Estimates only: a machine-learned model predicted what each named method would give, and no value below is a calculation or measurement. Some random noise has been added.

Estimated DFT-r2SCAN relaxed film-substrate work of separation for CuAu(101)/YOF(0001) with Al at a coverage of 0.17 ML between film and substrate (remark: not checked against measurements): 0.32 J/m2.
Estimated relaxed work of separation (impurity left on the energetically preferred surface) for the Sb(0001)/LaPO4(010) junction incorporating 5.4 atoms/nm² of F (remark: this method failed a lab check: a work of adhesion's change between two substrates) (estimated r²SCAN+rVV10): about 0.47 J/m2.
With exchange and correlation described by estimated DFT-r2SCAN, the work of separation after relaxation for the Tl(0001)/KBr(001) boundary decorated with Al at 4.7 atoms per nm² (remark: not checked against measurements) is about 0.10 J/m2.
Estimated DFT-HSE06 puts the binding energy (positive if they attract) (between neutral defects) for the titanium interstitial next to a tin substitutional on gallium in cubic gallium arsenide at 0.54 eV.
The value we adopt for the estimated DFT-r2SCAN interface segregation energy (referenced to the dopant inside the semiconductor, negative if the best interface site attracts it) of the Pd_i defect at the buried interface of Ta2B-covered Si(110) (remark: an idealized interface) is about -1.6 eV.
Estimated DFT-r2SCAN work of adhesion (energy per area to part the interface into relaxed surfaces, leaving the impurity where the energy is lower) for the interface between Pt(111) and α-cristobalite-structured SiO2(001) containing O at 2.8 atoms per nm² (remark: not checked against measurements): about 1.4 J/m2.
For the binding energy of the complex (neutral pair from neutral constituents, energy cost of separating the pair) of In at a substitutional site adjacent to La at a substitutional site in diamond-cubic Ge, estimated DFT-HSE06 yields 0.99 eV.
The short answer is that the estimated DFT-HSE06 neutral-interstitial binding energy for the defect in α-Ge made by adding S at an interstitial site to the vacancy-dopant cluster N2V is about 3.8 eV.
Going by estimated DFT-r2SCAN, the relaxed adhesion energy (work per area to split the interface, minimized over which surface keeps the impurity) for the interface between Ni(111) and rock salt-structured TaN(001) containing 11.4 B atoms per square nanometre (remark: not checked against measurements) should be 2.8 J/m2.
For Pt on Ge's site next to interstitial Ru in diamond-cubic Ge (Fd-3m), the E$_{bind}$ (energy cost of separating the pair) for neutral pair from neutral constituents expected from estimated DFT-HSE06 is 1.3 eV.
With estimated DFT-HSE06, the binding energy of the complex (> 0 is attractive) for neutral pair from neutral constituents for Ga on Zn's site next to interstitial Zn in wurtzite ZnO (P63mc) is 0.2 eV.
The entry for an adsorbed S atom adjacent to an added Al atom on top of the layer in ML WS2 records the estimated DFT-HSE06 pair stabilization energy (energy saved by combining two neutral defects into a neutral complex) as about 3.03 eV.
Evaluating the segregation energy (dopant energy at the best interface site minus that inside the semiconductor) for N on a host lattice site at the interface that SiGe(001) forms with amorphous Ti0.6Zn0.4O1.6 (remark: an idealized interface; a learned potential made the glass) with estimated DFT-r2SCAN gives -1.9 eV.
Method: estimated r²SCAN+rVV10; property: relaxed film-substrate work of separation; structure: the interface between TiAl(101) and Pd-terminated PdCoO2(0001) containing 8.8e14 O atoms per square centimetre (remark: this method has passed no lab check, and failed one on pairs that react); value: 3.7 J/m2.
For one Au atom in an interstitial position at the boundary between Si(001) and a film of Mg (remark: an idealized interface), estimated DFT-r2SCAN gives the solute segregation energy (energy with the dopant at its preferred interface site less that with it in the semiconductor) as -2.75 eV.
If estimated DFT-HSE06 is used for Mn on the W site paired with Sb on the W site in 2H-WSe2, the resulting complex binding energy (neutral defects, isolated defects minus complex) is about 0.6 eV.
